Calculated results with some random noise added

With approximate HSE06, we obtain for the +4 state of Si_int in polar orthorhombic HfO2 a migration barrier (along [0 0 1]) of 2.33 eV. Calculations on vanadium interstitial migration in BN (P6₃/mmc, hexagonal) (hexagonal, +2 charge state, unpaired electrons: 3) with approximate r2SCAN yield a (0 0 1) in-plane migration barrier of 0.88 eV. Calculations on vacancy-mediated vanadium diffusion on the Ag sublattice in fcc elemental silver (#225) with approximate r2SCAN meta-GGA yield an energy barrier for three-dimensional migration of 1.08 eV. With approximate HSE06, we obtain for diffusing As interstitials in the +1 charge state in Si2N2O (orthorhombic) (remark: At the highest saddle the closed shell isn't the lowest electronic state; If the spin changes on the way, to 2 unpaired electrons, the barrier in r2SCAN could be as low as 0.53 eV; If the spin changes on the way, to 2 unpaired electrons, the barrier in HSE06 could be as low as 0.58 eV) a rate-limiting migration barrier (along [0 0 1]) of 1.12 eV. Calculations on B interstitial in charge state +1 in GaAs (zinc-blende) with approximate r2SCAN yield a migration barrier (in all three dimensions) of 0.48 eV. With approximate r2SCAN, we obtain for interstitial Pt atoms in charge state +2 in Y2O3 (Ia-3) (bixbyite) a migration enthalpy (in all three dimensions) of 0.94 eV. With approximate r2SCAN, we obtain for Ar_i in the 0 charge state in Ga2O3 (C2/m) (β-phase) a diffusion barrier (along [0 1 0]) of 0.13 eV. Calculations on Co on Ni moving with a neighbouring V_Ni in Ni (Fm-3m) (fcc) with approximate r2SCAN yield a migration barrier (in all three dimensions) of 1.32 eV. Calculations on Li migration by the interstitial mechanism in HfZrO4 (Pc) (ordered ferroelectric, charge +1) with approximate HSE06 yield a migration barrier (along [1 0 0]) of 1.14 eV. Calculations on Ca(i) [+2] in MgO (Fm-3m) (rock-salt) with approximate r2SCAN (remark: r2SCAN's barrier changed by -0.37 eV from the smaller supercell to the larger, so it may not be converged in the cell's size; In r2SCAN a form with the displaced host atom further from the guest, or the host further rearranged, lies up to 0.2 eV below the lowest compact form) yield an activation energy for migration (in all three dimensions) of 1.07 eV. Calculations on Mn interstitial with charge 0 in SiGe (ordered zinc-blende, unpaired electrons: 3) with approximate HSE06 yield an activation energy for migration (in all three dimensions) of 1.49 eV. With approximate r2SCAN, we obtain for Ru migration by the interstitial mechanism in WS2 (P63/mmc) (bulk 2H, charge 0, unpaired electrons: 2) a migration enthalpy (within the (0 0 1) plane) of 0.65 eV. Calculations on vacancy-mediated Al_Zn (V_Zn partner) with charge -1 in zinc-blende ZnTe with approximate r2SCAN yield an energy barrier for diffusion (excluding formation) (in all three dimensions) of 1.31 eV. Calculations on interstitial Al atoms with charge +1 in HfSiO4 (I41/amd) (zircon-type) with approximate HSE06 yield a migration barrier (in all three dimensions) of 1.54 eV. With approximate r2SCAN, we obtain for interstitial platinum diffusion in Al2O3 (C2/m) (θ-phase, charge +2) a diffusion barrier (along [0 1 0]) of 1.08 eV. Calculations on Re_Ni with a neighbouring V_Ni in NiSi2 (fluorite-type) with approximate r2SCAN (remark: The final single points moved r2SCAN's barrier by +0.30 eV, so it depends on the k-points, or on which electronic state a run finds; In r2SCAN the search met a form with two or more host atoms on other elements' sites, 2.6 eV under the path's top; The r2SCAN search in 96 sites also met a path whose top is at only about 2.8 eV) yield a long-range migration barrier (in all three dimensions) of 4.78 eV. With approximate r2SCAN, we obtain for Ga in interstitial configuration, q = +1 in AlN (wurtzite) a rate-limiting migration barrier (within the (0 0 1) plane) of 0.22 eV. Calculations on migration of interstitial Hf in SiC (P63mc) (4H, charge 0) with approximate HSE06 (remark: The lowest form's or the saddle's largest moves, in the smaller cell and then in HSE06, add up to over 0.8 Å, so HSE06's value is less sure) yield a migration barrier (within the (0 0 1) plane) of 1.77 eV. With approximate r2SCAN, we obtain for Ga_i(+1) in BAs (F-43m) (zinc-blende) (remark: r2SCAN's barrier changed by -0.38 eV from the smaller supercell to the larger, so it may not be converged in the cell's size; In r2SCAN a form with the displaced host atom further from the guest, or the host further rearranged, lies up to 0.8 eV below the lowest compact form; The lowest form's or the saddle's largest moves, in the smaller cell and then in HSE06, add up to over 0.8 Å, so HSE06's value is less sure) a migration barrier (in all three dimensions) of 0.9 eV. Calculations on In on Rh moving with a neighbouring V_Rh in Rh (Fm-3m) (fcc) with approximate r2SCAN yield a kinetic barrier to long-range diffusion (in all three dimensions) of 2.02 eV. With approximate r2SCAN, we obtain for the interstitial Pd atom carrying total charge 0 in zinc-blende AlAs (remark: The lowest form's or the saddle's largest moves, in the smaller cell and then in HSE06, add up to over 0.8 Å, so HSE06's value is less sure) a long-range migration barrier (in all three dimensions) of 0.5 eV. Calculations on interstitial Be with charge +2 in Sc2O3 (Ia-3) (bixbyite) with approximate r2SCAN yield a hopping barrier for long-range diffusion (in all three dimensions) of 1.65 eV. With approximate r2SCAN, we obtain for migration of interstitial indium in Y3Al5O12 (Ia-3d) (garnet, charge +3) a diffusion barrier (in all three dimensions) of 1.6 eV. With approximate r2SCAN, we obtain for the Nb_Cu-V_Cu pair in Cu (fcc) a migration enthalpy (in all three dimensions) of 0.93 eV.